Estimates only: a machine-learned model predicted what each named method would give, and no value below is a calculation or measurement. Some random noise has been added.

For reference, the ML-r2SCAN segregation energy per atom (most stable interface position minus a position inside the semiconductor) for the Al_Si substitutional defect located at the Si(111)/YGa2 boundary (remark: an idealized interface) is about -1.1 eV.
What does ML-r2SCAN give for the segregation energy per atom (most stable interface position minus a position inside the semiconductor) of the Fe interstitial in the interfacial region of V3Si (A15)/Ge(110) (remark: an idealized interface)? about -2.6 eV.
The energy of segregation (dopant at the optimal interface site minus dopant in the semiconductor) obtained with ML-r2SCAN for the Bi-on-Si substitution at the boundary between SiGe(001) and a film of La5Si3 (relaxed from COD 1531377) (remark: an idealized interface) is about -1.7 eV.
The short answer is that the ML-r2SCAN segregation energy (final minus initial energy as the dopant leaves the semiconductor interior for the best interface site) for the Mg-on-Ge substitution where Sc meets Ge(001) (remark: an idealized interface) is -1.3 eV.
ML-r2SCAN interfacial segregation energy (energy at the preferred interface site, taking the semiconductor interior as zero) for an interstitial Co atom at the junction of Zr2Ag and Si(001) (remark: an idealized interface): about -2.8 eV.
We report the ML-r2SCAN interfacial dopant segregation energy for one Sc atom in an interstitial position at the boundary between Ge(001) and a film of Ni2Si (remark: an idealized interface) as about -3.1 eV.
Evaluating the dopant segregation energy (best interface site relative to the semiconductor interior, negative if the interface is preferred) for Mg at a site normally held by Si located at the Si(001)/amorphous Nb2O5 boundary (remark: an idealized interface; a learned potential made the glass) with ML-r2SCAN gives about -2.35 eV.
The ML-r2SCAN functional places the solute segregation energy (energy with the dopant at its preferred interface site less that with it in the semiconductor) for substitutional P on the Si site at the interface of Ti3Pd5 on Si(110) (remark: an idealized interface) at about -1.0 eV.
For the Ag_i defect at the interface of amorphous Ho2Si2O7 on Si(001) (remark: an idealized interface; a learned potential made the glass), the segregation energy per atom (most stable interface position minus a position inside the semiconductor) expected from ML-r2SCAN is -2.8 eV.
ML-r2SCAN predicts the interfacial dopant segregation energy for amorphous Y0.6B0.4O1.5 on Si(001) with one Al atom in an interstitial position at the interface (remark: an idealized interface; a learned potential made the glass) to be about -1.77 eV.
The ML-r2SCAN data give the bulk-to-interface segregation energy for a substitutional Bi atom at the Ge(001) face beneath a layer of NiSi2 (remark: an idealized interface) as -0.8 eV.
In the case of a single vanadium interstitial at the Hf/Si(110) interface (remark: an idealized interface), the segregation energy per dopant atom from ML-r2SCAN is -2.95 eV.
If ML-r2SCAN is used for an interface between RhSi and SiGe(110) containing Be occupying one Si site (remark: an idealized interface), the resulting interface segregation energy is about -1.2 eV.
The ML-r2SCAN value of the energy of segregation (dopant at the optimal interface site minus dopant in the semiconductor) for Te on a host lattice site at an interface site in the Pb/Si(001) stack (remark: an idealized interface) is -2.6 eV.
Note on the Ni interstitial at an interface site in the Lu/Si(111) stack (remark: an idealized interface): bulk-to-interface transfer energy (dopant energy at the best interface site minus that in the semiconductor) with ML-r2SCAN is -1.7 eV.
Next is the O interstitial at the Zn/SiGe(110) interface (remark: an idealized interface), where ML-r2SCAN puts the minimum segregation energy (interface minus semiconductor interior, at the most favourable site) at -1.22 eV.
Turning to an extra Au atom between lattice sites in the interfacial region of Sr/Si(110) (remark: an idealized interface), the ML-r2SCAN bulk-to-interface segregation energy amounts to about -3.24 eV.
